ML-DFT-r2SCAN predicts that a (11-20)-oriented rhombohedral AlCdCuO3 surface (R3m, rhombohedral) has an ionization potential (IP) of 4.51 eV. ML-DFT-r2SCAN predicts that a (110)-oriented cubic PbGe26C27 surface (F-43m, cubic) has an ionization potential (IP) of 5.37 eV. ML-r2SCAN+U+rVV10 predicts that the (110) surface of Sr2CaTeO6 (I4/m) has an ionization potential (IP) of 4.63 eV. ML-r2SCAN+rVV10 predicts that a (011)-oriented triclinic SnK2Te2 surface (P-1, triclinic) has an ionization potential (IP) of 3.97 eV. ML-DFT-r2SCAN gives a (110)-oriented orthorhombic TaCsN2 surface (Immm, orthorhombic) an ionization potential (IP) of 3.02 eV. ML-DFT-r2SCAN gives a (013)-oriented orthorhombic Sr3GeO surface (Pnma, orthorhombic) an ionization potential (IP) of 2.03 eV. ML-r2SCAN+U predicts that a (110)-oriented orthorhombic InSm3O6 surface (Cmc2_1, orthorhombic) (remark: 4f levels left out) has an ionization potential (IP) of 5.52 eV. ML-DFT-r2SCAN gives a (01-12)-oriented rhombohedral Th3Sc2N6 surface (R-3c, rhombohedral) an ionization potential (IP) of 3.23 eV.